orthorhombic Y2Nb3Ge4 (Pnma); ML-DFT-r2SCAN; electrical resistivity at 300 K: 90 μΩ cm